Surrogate-model predictions

Within ML-predicted r2SCAN+rVV10, Pnma ZrPtGe(001) on Cmcm CaAg(010) is found to have a work of separation (WoS) of 2.07 J m-2.

Within ML-predicted r2SCAN+rVV10, Pm$\bar{3}$m TbHg (111) covered by I4/mcm Hf$_{2}$Ge (112) is found to have a work of separation (WoS) of 3.19 J m-2.

V (110) deposited on N-terminated Ta$_{2}$N (0001) was studied in ML-predicted r2SCAN+rVV10 (remark: this method has passed no lab check, and failed one on pairs that react), where its interfacial cleavage energy equals 5.54 J m-2.

Within ML-predicted r2SCAN+rVV10, P63/mmc Co(10-11) on Pn-3m SiC2N4(100) (remark: this method failed a lab check: work of separation) is found to have a work of separation (WoS) of 1.05 J m-2.

La (001) deposited on anatase-structured TiO$_{2}$ (001) was studied in ML-predicted r2SCAN+rVV10 (remark: this method failed a lab check: a work of adhesion's change between two substrates), where its interfacial cleavage energy equals 2.21 J m-2.

Within ML-predicted r2SCAN+rVV10, I$\bar{4}$2m Cu$_{2}$WS$_{4}$ (001) covered by Fm$\bar{3}$m Xe (111) is found to have a work of separation (WoS) of 0.16 J m-2.

Within ML-predicted r2SCAN+rVV10, R$\bar{3}$m KLaO$_{2}$ (0001) covered by Fm$\bar{3}$m Cu (110) (remark: this method failed a lab check: work of separation) is found to have a work of separation (WoS) of 0.49 J m-2.

Pna2$_{1}$ MgSiN$_{2}$ (010) covered by P2/c ScNbO$_{4}$ (110) was studied in ML-predicted r2SCAN+rVV10, where its work of separation (WoS) equals 1.9 J m-2.

P6$_{3}$/mmc Er (10$\bar{1}$1) covered by Fm$\bar{3}$m PtSn$_{2}$ (110) was studied in ML-predicted r2SCAN+rVV10, where its work of separation (WoS) equals 2.73 J m-2.

Fm-3m DyH2(111) on Pnma SrH2(001) was studied in ML-predicted r2SCAN+rVV10 (remark: this method failed a lab check: work of separation), where its work of separation (WoS) equals 1.08 J m-2.

Within ML-predicted r2SCAN+rVV10, I$\bar{4}$2d ZnCN$_{2}$ (110) covered by P$\bar{3}$m1 SnSe$_{2}$ (0001) is found to have a work of separation (WoS) of 0.28 J m-2.

Ccce AuSn$_{4}$ (010) covered by I4/mmm TiH$_{2}$ (112) was studied in ML-predicted r2SCAN+rVV10, where its work of separation (WoS) equals 1.28 J m-2.

I4/mmm Pa (101) covered by Cmcm Hf$_{3}$AlN (001) was studied in ML-predicted r2SCAN+rVV10, where its work of separation (WoS) equals 3.51 J m-2.

Within ML-predicted r2SCAN+rVV10, Cu(111) on PdSi(111) (MnP structure) (remark: this method has passed no lab check, and failed one on pairs that react) is found to have an interfacial cleavage energy of 2.66 J m-2.

Within ML-predicted r2SCAN+rVV10, Fm-3m Ni(111) on P4/nmm LaCuOSe(100) (remark: this method failed a lab check: work of separation) is found to have a work of separation (WoS) of 1.54 J m-2.

Im$\bar{3}$m W (100) covered by Im$\bar{3}$m Li (110) was studied in ML-predicted r2SCAN+rVV10, where its work of separation (WoS) equals 2.27 J m-2.